Estimates, from a fitted model

Columns: ML-estimated enthalpy of formation ΔH_f [eV/atom]; ML-estimated bulk modulus [gigapascals]; ML-estimated thermal conductivity [W m⁻¹ K⁻¹]
MoBe2 | -0.32 202 46.8
Cu5Te | -0.04 94 21.6
LuS3Rh | -1.36 107 3.69
scandium(III) bromide (ScBr3) | -1.99 15.5 1.70
SrAlSiO4F | -3.55 121 3.53
F6Rb2V | -3.14 23.0 1.22
Ag2BeO2 | -1.23 103 2.66
Sr3Co2Se3O14 | -1.81 67 1.86
NaAl5O8 | -3.31 119 5.1
SrTi3WO10 | -3.07 130 1.91
Ba2Fe2Te5 | -0.96 34.3 0.79
cubic TiAlRu2 (Fm-3m) | -0.78 226 34.9
EuLi4 | -0.01 12.2 20.5
BaNa6Se4 | -1.42 28.3 1.78
Bi0.25Co0.75Sb0.15 | 0.06 117 9.0
K2W3O10 (C2/c) | -2.26 54 2.46
Ge0.39Sn0.61 | 0.01 56 9.4
Se3Sn | -0.36 27.1 1.53
BrN | 0.23 7.5 2.03
SmCu0.3I2.7 | -1.50 20.3 0.479
CoPt2 | -0.09 241 58
Sr15TmSn9Ru2 | -0.64 39.0 0.63
Cu3Si2O7 | -1.97 90 5.3
CaTaO4 | -3.21 131 2.47